Approximate values from a learned model for possibly hypothetical materials (not calculations)

[ML-r2SCAN meta-GGA] InScO3 (space group R-3, rhombohedral): mean electron effective mass = 0.43 m_e
[ML-r2SCAN+U] Ag6MnBr8 (space group Fm-3m, cubic): mean electron effective mass = 0.247 m_e
[ML-r2SCAN+U] Mn3Fe2Ni11Mo3O28 (space group C2, monoclinic): mean electron effective mass = 5.3 m_e
[ML-r2SCAN meta-GGA] ZnGaSiN3 (space group P21): mean electron effective mass = 0.28 m_e
[ML-r2SCAN+U] Mg2(TeO3)F2 (space group Pnma, orthorhombic): mean electron effective mass = 1.79 m_e
[ML-r2SCAN+rVV10] Tl2CdSnS4 (space group I-42m, tetragonal): mean electron effective mass = 0.43 m_e
[ML-r2SCAN+rVV10] Al3ZnIn4GeAs9 (space group C2/m, monoclinic): mean electron effective mass = 0.096 m_e
[ML-r2SCAN+rVV10] Si(BH4)4 (space group P-4n2): mean electron effective mass = 1.35 m_e
[ML-r2SCAN+U] SbCoO2Cl (space group Cmcm): mean electron effective mass = 4.0 m_e
[ML-r2SCAN+rVV10] C13H11ClCuN3 (space group Cmc21, orthorhombic): mean electron effective mass = 5.0 m_e
[ML-r2SCAN meta-GGA] Rb2Sb2OF10 (space group P21/m, monoclinic): mean electron effective mass = 0.87 m_e
[ML-r2SCAN+rVV10] Tl3BiSbAs3Se16 (space group Pm, monoclinic): mean electron effective mass = 0.58 m_e
[ML-r2SCAN+rVV10] MnOCl (space group P21/m, monoclinic): mean electron effective mass = 1.12 m_e
[ML-r2SCAN+rVV10] K8Mg5As5P (space group P1, triclinic): mean electron effective mass = 0.215 m_e
[ML-r2SCAN meta-GGA] K2UB2O7 (space group C2/c, monoclinic): mean electron effective mass = 35 m_e
[ML-r2SCAN meta-GGA] GdNpN2Te (space group P-1, triclinic): mean electron effective mass = 5.5 m_e
[ML-r2SCAN meta-GGA] BaZn4Sc2O8 (space group P2/m): mean electron effective mass = 0.43 m_e
[ML-r2SCAN+rVV10] Tl2Cd3Te4 (space group P41212, tetragonal): mean electron effective mass = 0.39 m_e
[ML-r2SCAN meta-GGA] RaCaSn(PO4)2 (space group P-1, triclinic): mean electron effective mass = 1.99 m_e
[ML-r2SCAN+rVV10] C18H10Cl2N2O (space group P-1, triclinic): mean electron effective mass = 6.3 m_e
[ML-r2SCAN meta-GGA] CaAlAg3S4 (space group I-42d, tetragonal): mean electron effective mass = 0.273 m_e
[ML-r2SCAN+U] NiSnO3 (space group R3c, rhombohedral): mean electron effective mass = 0.29 m_e
[ML-r2SCAN meta-GGA] Y2CaGeO6 (space group R-3): mean electron effective mass = 0.75 m_e
[ML-r2SCAN+rVV10] RuAu2(CN)8·8H2O (space group P-1): mean electron effective mass = 2.9 m_e